Throughout this document, values are a machine-learned model's estimates of what the named functional would produce, not calculations or measurements. Some random noise has been added.

The binding energy Eb (energy cost of separating the pair) for neutral defects obtained with surrogate HSE06 hybrid DFT for the B_i-Ti_i complex in OZn is about 1.42 eV.
Next is one vanadium atom in an interstitial position at the interface of Si(001) with an overlayer of AuAl2 (fluorite type) (remark: an idealized interface), where surrogate r2SCAN meta-GGA puts the segregation energy at -1.8 eV.
Method: surrogate r²SCAN+rVV10; property: work of separation (relaxed, with the impurity staying on whichever surface gives the lower energy); structure: TaN(10-11) (ε-TaN type) coated with Os(0001), with 0.59 ML of O at the boundary (remark: this method has passed no lab check, and failed one on pairs that react); value: about 0.8 J/m2.
In surrogate r2SCAN meta-GGA, the interface segregation energy (lowest-energy interface site minus semiconductor bulk site) associated with the Ag interstitial at the interface of Si(001) with an overlayer of Pt (fcc) (remark: an idealized interface) is -2.67 eV.
Surrogate HSE06 hybrid DFT | a vacancy of O next to Na on Cu's site in Cu2O (Pn-3m) | pairing energy for neutral pair from neutral constituents (> 0 is attractive) | 0.3 eV
In the surrogate HSE06 hybrid DFT description of C_O–Moᵢ in cubic yttrium oxide, the binding energy for neutral defects (positive means attraction) is about 5.7 eV.
Applied to a substitutional hydrogen dopant paired with a substitutional aluminum dopant (HGe–AlGe) in diamond-cubic germanium, surrogate HSE06 hybrid DFT gives the pair binding energy (energy released on pairing) for neutral defects as 1.13 eV.
Here the work of separation for Cu(111) on FeSi-structured RhSi(001) with 12.6 atoms/nm² of S where the two meet (remark: this method has passed no lab check, and failed one on pairs that react) is given by surrogate r²SCAN+rVV10 as about 1.4 J/m2.
Evaluating the interfacial dopant segregation energy for Ru at an interstitial site at the Hf2Ga/SiGe(001) interface (remark: an idealized interface) with surrogate r2SCAN meta-GGA gives about -2.19 eV.
For a single In atom replacing Si at the buried interface of Zr5Ge3-covered SiGe(110) (remark: an idealized interface), the bulk-to-interface transfer energy (dopant energy at the best interface site minus that in the semiconductor) at the surrogate r2SCAN meta-GGA level of theory is -0.9 eV.
Based on surrogate HSE06 hybrid DFT, the binding energy Eb (neutral pair from neutral constituents, positive = bound) for the Au(i)–Li(i) pair in cubic Y2O3 (Ia-3) is estimated at 3.0 eV.
In this work, the best-site segregation energy for a single vanadium interstitial at the Si(111) face beneath a layer of IrO2 (remark: an idealized interface) at the surrogate r2SCAN meta-GGA level is about -1.7 eV.
In surrogate r²SCAN+rVV10, the work of separation associated with Be(0001) on aluminium diboride-structured YB2(10-11) with 0.56 ML of Ti between them (remark: this method has passed no lab check, and failed one on pairs that react) is about 3.7 J/m2.
This section concerns the Cr_i defect at the interface between Cd and Si(001) (remark: an idealized interface), whose interface segregation energy in surrogate r2SCAN meta-GGA is about -0.7 eV.
